## ZnAlAsSe (space group R3m), at 300 K
ML-r2SCAN+rVV10 results
isotopically pure lattice thermal conductivity: 20.0 W/(m K)

## ML ZrSe3/Sn(100) interface
ML-r2SCAN+rVV10 with HSE06 band edges results
remark: this method failed a lab check
electron barrier: 0.41 eV

## Ca5Sn6Ge4Pt5O30 (space group P3m1)
ML-DFT-HSE06 results
electronic permittivity: 4.35

## Mg2Ge (space group Fm-3m)
ML-DFT-r2SCAN results
mean linear thermal expansion at 300 K: 14.8 ppm/K